Estimates, from a fitted model

# ML-estimated stiffness coefficient C12 [GPa]; ML-estimated highest phonon frequency [cm^-1]; ML-estimated thermal conductivity [W m⁻¹ K⁻¹]; ML-estimated enthalpy of formation [eV/atom]
Fe2CdK2CsF11: 30.9, 585, 1.57, -2.77
Nb3NaBa4O12: 79, 821, 1.56, -3.14
Nb0.74N0.26: 156, 600, 18.3, -0.70
Co0.9Pd0.1: 123, 278, 79, -0.02
BaKF3: 22.8, 303, 2.42, -3.67
Ge3H4C4: 14.9, 3026, 8.3, 0.22
K2Ni2HoN: 27.5, 617, 12.2, -0.36
Na5Hg3Cl11: 17.8, 283, 0.60, -1.45
RbSbO3: 58, 715, 3.89, -1.84
SbS2: 18.2, 427, 2.02, -0.25
Br2O5: 11.5, 895, 2.19, 0.03
Ni23Sr6: 76, 273, 20.4, -0.07
Co0.67Pd0.33: 136, 256, 95, -0.02
IrC [P2_13]: 185, 694, 47.4, 0.24
BeP2: 48.1, 659, 37.9, -0.44
Nb0.42Mo0.58: 152, 272, 113, -0.12
Ba0.024Ca0.096Mn2.43Al1.98Fe0.47Si3O12: 110, 1010, 4.26, -2.93
CdLa4Se7: 45.2, 216, 0.93, -2.01
Pr0.99Er0.01: 22.6, 122, 10.0, -0.06
Mo0.7W0.3C: 228, 686, 94, -0.23
SrSi2Ru2: 80, 419, 23.8, -0.70
VTaO: 157, 532, 23.3, -1.51
Co2Te4S: 42.4, 321, 4.03, -0.27